Ca₂Au₃Bi in Pmm2, Au–Bi exchange defect, charge: 0 by ML-r2SCAN meta-GGA -> energy to exchange two nearby atoms 0.49 eV
ZrVFeI₂Br₇ in C2/c by ML-r2SCAN+U+rVV10 -> mean electron effective mass 6.3 m_e
melt-quenched amorphous Si₀.₅Al₀.₂₆Y₀.₂₄O₁.₇₅ by an ML model of a learned potential -> density 3.12 g/cm³
TiRu/c-BN(110) contact by ML-r2SCAN meta-GGA -> interface energy 3.43 J/m²
Mn2Zn8Cu2Tc in Pmmm by ML-r2SCAN meta-GGA -> formation energy -0.05 eV/atom
Cs2PoF4Cl2 in I4/mmm by ML-r2SCAN+rVV10 -> mean electron effective mass 1.10 m_e
Li₂ZrCoO₄ in I4̄2m by ML-r2SCAN+U -> estimated band gap 3.12 eV
Cs₅InPb₈ in R3̄m by ML-HSE06 hybrid DFT -> estimated band gap 0.65 eV
benitoite-type barium zirconium silicate(112̄0) slab, from the bulk band edges by ML-r2SCAN meta-GGA -> ionization energy 8.00 eV
Cs₅Nb₂S₄Cl₉ in Immm, H in an interstitial position (Hᵢ) by ML-r2SCAN+rVV10 with HSE06 band edges (remark: further charges may be stable) -> transition level above valence band (0/-1) 1.33 eV
In₂O₃(110) [Ia3̄] contacted by Ir(110) [Fm3̄m] by ML-r2SCAN+rVV10 with HSE06 band edges (remark: this method failed a lab check) -> electron barrier -0.10 eV
iron(III) vanadate(101) slab in P2₁2₁2 by ML-r2SCAN+U -> ionization energy 7.56 eV
SnCa₂Ga₇ in C222 by ML-r2SCAN meta-GGA -> bulk modulus 56 GPa
amorphous Ti35Zr52Ta13 by ML-r2SCAN meta-GGA (remark: a learned potential made the glass; the modulus is about 15% above a fully relaxed glass's) -> Young's modulus 72 GPa
BiVSiO₆ in P2₁/c by ML-r2SCAN meta-GGA -> mean electron effective mass 5.2 m_e
Cu₂CdGeTe₃Se(010) slab in Cm by ML-RPBE -> adsorption energy of H by RPBE 0.61 eV
a-Si₀.₆Al₀.₄O₁.₈ on an InSb substrate by ML-r2SCAN with hybrid band edges (remark: a learned potential made the glass; this method failed a lab check) -> electron barrier 4.58 eV
GdCuIn(112̄1) slab in P6̄2m by ML-RPBE -> adsorption energy of O by RPBE -2.15 eV
BiZr₃₁O₆₄ in I4̄m2 by ML-r2SCAN meta-GGA -> electronic permittivity 5.18
Sr₅Ti₂N₆(001) slab in P1̄ by ML-r2SCAN meta-GGA -> ionization energy 2.05 eV
Sc₂Hf₂Zr₅ in C2/m by ML-r2SCAN meta-GGA -> plasma frequency 2.83 eV
MgBeSiO₄ in Pc, Mg vacancy hopping, ion charge: 2, path: the easiest by ML-r2SCAN on a learned potential's paths -> migration barrier 1.00 eV
Sr3Fe2O5Br2 in I4/mmm by ML-HSE06 hybrid DFT -> electronic permittivity 4.21
Zn(0001)/Ca-ended CaSnO₃(010) (orthorhombic perovskite type) interface by ML-r2SCAN+rVV10 with HSE06 band edges -> electron barrier 0.59 eV
Al₅C₃N in P6₃mc, O substituting for N (O_{N}) by ML-DD-RSH-CAM (remark: further charges may be stable) -> transition level above valence band (+1/0) 1.89 eV
amorphous W47Ba43N8Ta2 by ML-r2SCAN meta-GGA (remark: a learned potential made the glass; the modulus is about 15% above a fully relaxed glass's) -> Young's modulus 30.3 GPa
CuSiAg2F8 in P2, at 300 K by ML-r2SCAN meta-GGA -> isotopically pure lattice thermal conductivity 0.76 W/(m K)
bilayer Li2WS4 by ML-r2SCAN+rVV10 (remark: this method failed a lab check) -> work of separation 0.179 J/m²
Zr₃FePd₆Pt₃W in Pmm2 by ML-r2SCAN meta-GGA -> plasma frequency 3.03 eV
Y₂Ni₂SiC in Immm by ML-GGA-PBEsol -> phonon-limited resistivity at 300 K 39.1 μΩ cm
CsMo₂IrO₆ in Cmcm by ML-r2SCAN+U -> estimated band gap 1.52 eV
Ta₄Mn₂Ag₃Au₁₈(001) slab in P4/mmm by ML-RPBE -> adsorption energy of H by RPBE 0.28 eV